Estimates from a network trained on simulations for possibly hypothetical materials (not simulated directly):

Cs1 F1 O7 P2 Si1 in P21 was studied in ML-r²SCAN, where its average electron effective mass equals 0.53 m₀.